Surrogate-model predictions

We ran ML-predicted r2SCAN+rVV10 on hexagonal Nb₃S₄ (101̄0) grown on rhombohedral Al₂O₃ (011̄2) (remark: this method failed a lab check: work of separation) and found that its work of separation W_sep is 1.29 J/m².

We ran ML-predicted r2SCAN+rVV10 on α-Al (110) grown on tetragonal Nb₅Te₄ (110) and found that its work of separation W_sep is 0.83 J/m².

We ran ML-predicted r2SCAN+rVV10 on P213 RhSi(100) on Fm-3m Mg2Ge(110) (remark: this method failed a lab check: work of separation) and found that its work of separation W_sep is 1.88 J/m².

We ran ML-predicted r2SCAN+rVV10 on tetragonal Nb₄O₅ (101) grown on rhombohedral NaYS₂ (0001) (remark: this method failed a lab check: work of separation) and found that its work of separation W_sep is 1.26 J/m².

When CaCu5-type ThIr₅ (0001) grown on orthorhombic MgB₄ (001) is calculated with ML-predicted r2SCAN+rVV10 (remark: this method failed a lab check: work of separation), the work of separation W_sep is 4.92 J/m².

When tetragonal Ta₂B (001) grown on cubic IrP₃ (100) is calculated with ML-predicted r2SCAN+rVV10 (remark: this method failed a lab check: work of separation), the work of separation W_sep is 4.33 J/m².

When cubic NaBr (100) grown on orthorhombic Na₂PtO₂ (010) is calculated with ML-predicted r2SCAN+rVV10, the work of separation W_sep is 0.56 J/m².

When cubic Laves phase YNi₂ (111) grown on orthorhombic InOF (100) is calculated with ML-predicted r2SCAN+rVV10 (remark: this method failed a lab check: work of separation), the work of separation W_sep is 3.42 J/m².

When I-42d CuInSe2(110) on Fm-3m Rb2Te(110) is calculated with ML-predicted r2SCAN+rVV10, the work of separation W_sep is 0.57 J/m².

We ran ML-predicted r2SCAN+rVV10 on Chevrel-phase Mo₃Te₄ (101̄1) grown on tetragonal Mo₅Si₃ (110) and found that its work of separation W_sep is 2.08 J/m².

When orthorhombic Mg₂SiO₄ (010) grown on TiO₂ (100) (P4₂/mnm) is calculated with ML-predicted r2SCAN+rVV10, the work of separation W_sep is 1.61 J/m².

We ran ML-predicted r2SCAN+rVV10 on hexagonal YCu₅ (101̄0) grown on tetragonal Nb₂₁S₈ (110) and found that its work of separation W_sep is 3.37 J/m².

When Al(001) on SrMoO4(001) (scheelite structure) is calculated with ML-predicted r2SCAN+rVV10 (remark: this method failed a lab check: a work of adhesion's change between two substrates), the work of separation W_sep is 0.58 J/m².

We ran ML-predicted r2SCAN+rVV10 on P4mm PbTiO3(100) on C2/m SrBi2O4(100) and found that its work of separation W_sep is 0.65 J/m².

We ran ML-predicted r2SCAN+rVV10 on R-3c LaCuO3(01-12) on P63/mcm Zr5Ge3(10-10) and found that its work of separation W_sep is 7.18 J/m².

When hexagonal Co (0001) grown on wurtzite-stannite Cu₂HgSiSe₄ (010) is calculated with ML-predicted r2SCAN+rVV10 (remark: this method failed a lab check: work of separation), the work of separation W_sep is 1.56 J/m².